PrPSe4 [I4_1/acd], absolute temperature 300 K by ML-r2SCAN => phonon thermal conductivity of the isotopically pure crystal 1.12 W m⁻¹ K⁻¹